# Predictions of a model fitted to DFT for materials that may not exist (not first-principles results)

## NbCu2LaSr2O8 in I4/mcm
ML-hybrid DFT (HSE06) results
high-frequency dielectric constant: 4.8

## Pd12V3Ta in Amm2
ML-DFT (r2SCAN) results
E_form: -0.3 eV/atom

## Cs3Al2F9 in P63/mmc
ML-DFT (r2SCAN) results
effective mass of a hole (m*_h): 22 m₀

## a-Te26Sn4.5Zn4.2O65.3
ML-DFT (r2SCAN) results
remark: a learned potential made the glass
static dielectric constant: 19

## TaLi3S4(001) surface in I-42m
ML-r2SCAN+rVV10 results
ionization potential: 6.5 eV

## In0.125Ga0.875As/Al0.9375Ga0.0625As on GaAs(001)
ML-HSE06 + SOC results
remark: this method failed a lab check
valence-band edge of the first layer above that of the second layer: 0.6 eV

## Cr5Cl8 in C2/m
ML-hybrid DFT (HSE06) results
estimated E_gap: 2.3 eV

## SnZn2PtSr in Imm2
ML-DFT (r2SCAN) results
shear modulus G: 22 GPa

## LuNbO4 in C2/c, Lu on Nb's site
ML-r2SCAN with HSE06 band edges results
remark: further charges may be stable
trap level E_t − E_v (+/0): 0.9 eV

## Zn7Ir2Mg12(21-31) surface in P-3
an ML model of the study of adsorption in HSE06 (starting from r2SCAN's structures) results
OH adsorption energy (HSE06): -1.5 eV

## LaAlWO6 in P312
ML-hybrid DFT (HSE06) results
high-frequency dielectric constant: 3.9

## rhombohedral V2AlO4, point defect v(O)^{0}, O-rich
ML-DFT (r2SCAN) results
formation enthalpy: 6.1 eV

## Rb3TiO(CO3)(O2)2 in Cm
ML-DFT (r2SCAN) results
remark: without LO-TO splitting
top zone-centre optical mode: 1671 cm-1

## TaAl3 on N-terminated diamond(110)
ML-DFT (r2SCAN) results
interface energy: 4.9 J/m²

## amorphous yttrium-germanium-tellurium-sulfur (7 at.% Y, 41 at.% Ge, 15 at.% Te and 37 at.% S)
ML-r2SCAN+rVV10 results
remark: a learned potential made the glass
modulus of elasticity: 32 GPa

## Rb2AgNbS4 in Fddd, N on S's site, in the growth that favours it most
ML-r2SCAN+rVV10 with HSE06 band edges results
remark: further charges may be stable
formation energy with the Fermi level at midgap: 3.0 eV

## amorphous germanium-arsenic-selenium (13 at.% Ge, 20 at.% As and 67 at.% Se)
an ML model of a learned potential results
mass per unit volume: 4.1 g/cm^3

## TaN (100)–single-layer InSe interface
ML-r2SCAN+rVV10 with HSE06 band edges results
remark: this method failed a lab check
φ_Bn: 0.6 eV

## Al2ZnSrS5 in C222, 300 K
ML-r2SCAN+rVV10 results
κ_lat without phonon-isotope scattering: 2.0 W/m-K

## amorphous Fe37Co35Al11Zr17
ML-DFT (r2SCAN) results
remark: a learned potential made the glass
formation energy per atom: -0.1 eV/atom

## interface of In0.3125Al0.6875As0.3125P0.6875 with Ga0.375Al0.625As, coherently strained to (001)-oriented GaAs
ML-HSE06 + SOC results
remark: this method failed a lab check
conduction-band edge of the second layer above that of the first layer: 0.2 eV

## C16H11BrO2(101) surface in P-1
ML-DFT (r2SCAN) results
ionization potential: 5.6 eV

## bcc Li (100)/hexagonal Sm (0001) interface
ML-r2SCAN+rVV10 results
remark: this method failed a lab check
interfacial work of separation: 1.3 J/m²

## orthorhombic CaAg (001)/cubic RuSi (110) interface
ML-r2SCAN+rVV10 results
remark: this method failed a lab check
interfacial work of separation: 2.5 J/m²